Estimated by a model fitted to DFT

monoclinic HfO2 (space group P21/c), Mg_Hf-Mn_i pair; surrogate HSE06 (remark: shallow levels aren't counted); ε(+1/0) referenced to the valence band edge 2.63 eV
wurtzite GaN, substitutional W on the Ga sublattice beside Nb in place of one Ga atom; surrogate HSE06 (remark: shallow levels aren't counted); E(+1/0) − E_VBM 2.8 eV
3C-SiC (space group F-43m), carbon on the silicon site paired with chlorine at a carbon site; surrogate HSE06 (remark: shallow levels aren't counted); ε(+3/+2) referenced to the valence band edge 0.62 eV
monoclinic ZrO2, first-neighbour pair formed by the Ta_Zr substitutional defect and a single Ba atom replacing Zr; ML-predicted HSE06 (remark: shallow levels aren't counted); transition level for -1/-2 relative to the VBM 4.94 eV
θ-Al2O3, Se at an O site beside Hf at an Al site; estimated HSE06 (remark: shallow levels aren't counted); ε(+1/0) − E_V 5.29 eV